Output of a DFT surrogate for possibly hypothetical materials (not calculations)

Task: estimate the ML-r2SCAN with HSE06's shift result for amorphous tungsten-selenium (35 at.% W and 65 at.% Se) (remark: a learned potential made the glass; this method failed a lab check).
Answer: estimated Tauc optical gap 1.96 eV

Q: What does ML-r2SCAN with HSE06's shift give for amorphous Ti-Ba-O (cation ratio Ti:Ba = 54:46) (remark: a learned potential made the glass; this method failed a lab check)?
A: The estimated Tauc optical gap is 4.67 eV.

Task: estimate the ML-r2SCAN with HSE06's shift result for amorphous bismuth-antimony-tellurium-selenium (11 at.% Bi, 25 at.% Sb, 60 at.% Te and 4 at.% Se) (remark: a learned potential made the glass; this method failed a lab check).
Answer: estimated Tauc optical gap 0.67 eV

Q: What does ML-r2SCAN with HSE06's shift give for amorphous Ta-Si-Al-Ti-O (cation ratio Ta:Si:Al:Ti = 35:35:26:4) (remark: a learned potential made the glass; this method failed a lab check)?
A: The estimated Tauc optical gap is 4.82 eV.

Q: What does ML-r2SCAN with HSE06's shift give for amorphous Sn-Si-Zr-Ga-O (cation ratio Sn:Si:Zr:Ga = 46:25:23:6) (remark: a learned potential made the glass; this method failed a lab check)?
A: The estimated Tauc optical gap is 3.74 eV.

Task: estimate the ML-r2SCAN with HSE06's shift result for amorphous Ge7Se87Nb6 (remark: a learned potential made the glass; this method failed a lab check).
Answer: estimated Tauc optical gap 1.44 eV

Q: What does ML-r2SCAN with HSE06's shift give for amorphous Zn<sub>42</sub>Y<sub>8.6</sub>O<sub>38.6</sub>N<sub>10.9</sub> (remark: a learned potential made the glass; this method failed a lab check)?
A: The estimated Tauc optical gap is 2.32 eV.

Task: estimate the ML-r2SCAN with HSE06's shift result for amorphous Hf-Zr-La-Al-O (cation ratio Hf:Zr:La:Al = 36:26:25:13) (remark: a learned potential made the glass; this method failed a lab check).
Answer: estimated Tauc optical gap 5.39 eV

Task: estimate the ML-r2SCAN with HSE06's shift result for amorphous Sb27Ga8Se42Te23 (remark: a learned potential made the glass; this method failed a lab check).
Answer: estimated Tauc optical gap 1.01 eV

Task: estimate the ML-r2SCAN with HSE06's shift result for amorphous Al70Mo30 oxide (remark: a learned potential made the glass; this method failed a lab check).
Answer: estimated Tauc optical gap 4.00 eV

Q: What does ML-r2SCAN with HSE06's shift give for amorphous Ge17Se75S8 (remark: a learned potential made the glass; this method failed a lab check)?
A: The estimated Tauc optical gap is 1.73 eV.

Q: What does ML-r2SCAN with HSE06's shift give for amorphous La-doped ZrO<sub>2</sub> (14 cation % La) (remark: a learned potential made the glass; this method failed a lab check)?
A: The estimated Tauc optical gap is 5.14 eV.

Task: estimate the ML-r2SCAN with HSE06's shift result for amorphous Si-La-P-O (cation ratio Si:La:P = 38:37:25) (remark: a learned potential made the glass; this method failed a lab check).
Answer: estimated Tauc optical gap 6.64 eV

Q: What does ML-r2SCAN with HSE06's shift give for amorphous Zr-Al-Ga-Ti-O (cation ratio Zr:Al:Ga:Ti = 42:38:15:5) (remark: a learned potential made the glass; this method failed a lab check)?
A: The estimated Tauc optical gap is 4.73 eV.

Task: estimate the ML-r2SCAN with HSE06's shift result for amorphous Ta-doped TiO<sub>2</sub> (18 cation % Ta) (remark: a learned potential made the glass; this method failed a lab check).
Answer: estimated Tauc optical gap 4.07 eV

Q: What does ML-r2SCAN with HSE06's shift give for amorphous (Te<sub>0.59</sub>Si<sub>0.41</sub>)O<sub>2</sub> (remark: a learned potential made the glass; this method failed a lab check)?
A: The estimated Tauc optical gap is 3.73 eV.

Q: What does ML-r2SCAN with HSE06's shift give for amorphous Si-Al-P-O (cation ratio Si:Al:P = 60:34:6) (remark: a learned potential made the glass; this method failed a lab check)?
A: The estimated Tauc optical gap is 6.69 eV.

Q: What does ML-r2SCAN with HSE06's shift give for amorphous Pb-Al-Ti-O (cation ratio Pb:Al:Ti = 62:33:5) (remark: a learned potential made the glass; this method failed a lab check)?
A: The estimated Tauc optical gap is 3.07 eV.

Q: What does ML-r2SCAN with HSE06's shift give for amorphous Ba-Sn-O (cation ratio Ba:Sn = 67:33) (remark: a learned potential made the glass; this method failed a lab check)?
A: The estimated Tauc optical gap is 3.52 eV.

Q: What does ML-r2SCAN with HSE06's shift give for amorphous gallium-selenium-sulfur (11 at.% Ga, 23 at.% Se and 66 at.% S) (remark: a learned potential made the glass; this method failed a lab check)?
A: The estimated Tauc optical gap is 1.78 eV.

Q: What does ML-r2SCAN with HSE06's shift give for amorphous (Al<sub>0.49</sub>Bi<sub>0.36</sub>Y<sub>0.15</sub>)<sub>2</sub>O<sub>3</sub> (remark: a learned potential made the glass; this method failed a lab check)?
A: The estimated Tauc optical gap is 3.78 eV.

Q: What does ML-r2SCAN with HSE06's shift give for amorphous (Zr<sub>0.59</sub>Hf<sub>0.36</sub>Ti<sub>0.05</sub>)O<sub>2</sub> (remark: a learned potential made the glass; this method failed a lab check)?
A: The estimated Tauc optical gap is 4.73 eV.

Task: estimate the ML-r2SCAN with HSE06's shift result for amorphous Si<sub>27</sub>Mg<sub>7.4</sub>B<sub>4.8</sub>Al<sub>4.4</sub>O<sub>18.6</sub>N<sub>37.8</sub> (remark: a learned potential made the glass; this method failed a lab check).
Answer: estimated Tauc optical gap 4.78 eV

Q: What does ML-r2SCAN with HSE06's shift give for amorphous tungsten-antimony-selenium (11 at.% W, 12 at.% Sb and 77 at.% Se) (remark: a learned potential made the glass; this method failed a lab check)?
A: The estimated Tauc optical gap is 1.35 eV.